Output of a DFT surrogate.

Q: What does ML-r²SCAN+rVV10 give for Zr3CuP4Au in R-3m?
A: The plasma frequency along the direction where it is lowest is 2.40 eV.

Q: What does ML-DFT-r2SCAN give for monoclinic SrNiSn in C2/m?
A: The plasma frequency along the direction where it is lowest is 2.22 eV.